Estimates, from a fitted model

# ML-estimated thermal conductivity [W/(m K)]; ML-estimated average atomic volume [Å³ per atom]; ML-estimated highest phonon frequency [wavenumbers]; ML-estimated Debye temperature [kelvins]; ML-estimated shear modulus G [GPa]
cubic Cd0.43Mg0.57Se (No. 216) | 3.1, 26.7, 292, 213, 15.8
Gd2.36Y1.64Se6 | 1.1, 25.5, 222, 236, 30.9
Ca3MoO6 | 2.9, 12.91, 782, 505, 60
SrHgS2 | 0.9, 25.9, 307, 199, 19.3
Rb3GeSb3Te6Se2 | 0.39, 35.4, 243, 141, 9.9
rhombohedral BaGeTe3 (No. 148) | 0.57, 35.3, 250, 146, 10.6
BeAs1.1SnP0.9 | 10, 20.8, 578, 375, 46.0
CuCr0.47Sn1.53S4 | 1.1, 20.0, 372, 278, 29.6